These calculated values have been blurred a little, so none is exact.

We consider Rh in Pd at 900 K, for which the approximate DFT-r2SCAN grain boundary segregation energy for the lowest-energy site is about -0.18 eV.
For Ta alloyed with B (T = 550 K), approximate DFT-r2SCAN gives the grain boundary segregation energy for the lowest-energy site as -2.83 eV.
Here the grain boundary segregation energy for the lowest-energy site for Al alloyed with vanadium (T = 850 K) is given by approximate DFT-r2SCAN as about -0.39 eV.
Here the grain boundary segregation energy for the lowest-energy site for Al alloyed with F (T = 800 K) is given by approximate DFT-r2SCAN as -0.4 eV.
Approximate DFT-r2SCAN | Cu alloyed with Li (T = 800 K) | grain boundary segregation energy for the lowest-energy site | about -0.47 eV
Next is Pd alloyed with Ge (T = 650 K), where approximate DFT-r2SCAN puts the grain boundary segregation energy for the lowest-energy site at -1.10 eV.
Checked the approximate DFT-r2SCAN grain boundary segregation energy for the lowest-energy site for Al alloyed with Mo (T = 750 K) and got -0.34 eV.
For a system consisting of Cu alloyed with P (T = 500 K), the approximate DFT-r2SCAN grain boundary segregation energy for the lowest-energy site is about -1.00 eV.
Note on Ni alloyed with S (T = 550 K): grain boundary segregation energy for the lowest-energy site with approximate DFT-r2SCAN is -1.21 eV.
Entry for Au alloyed with P (T = 450 K): approximate DFT-r2SCAN grain boundary segregation energy for the lowest-energy site = about -0.40 eV.
In the approximate DFT-r2SCAN description of Rh alloyed with Cu (T = 400 K), the grain boundary segregation energy for the lowest-energy site is -0.2 eV.
System: Ta alloyed with H (T = 500 K); functional: approximate DFT-r2SCAN; grain boundary segregation energy for the lowest-energy site: about -0.06 eV.
What does approximate DFT-r2SCAN give for the grain boundary segregation energy for the lowest-energy site of Co alloyed with I (T = 750 K)? about -1.32 eV.
According to approximate DFT-r2SCAN, the grain boundary segregation energy for the lowest-energy site for Ag alloyed with Sn (T = 500 K) equals -0.07 eV.
The approximate DFT-r2SCAN number for the grain boundary segregation energy for the lowest-energy site of P in Rh at 800 K is about -1.88 eV.
In the approximate DFT-r2SCAN description of Sc in hcp Co at 850 K, the grain boundary segregation energy for the lowest-energy site is -0.7 eV.
Using approximate DFT-r2SCAN, we find that the grain boundary segregation energy for the lowest-energy site for W alloyed with C (T = 700 K) is -3.2 eV.
Turning to W alloyed with Na (T = 850 K), the approximate DFT-r2SCAN grain boundary segregation energy for the lowest-energy site amounts to about -1.24 eV.
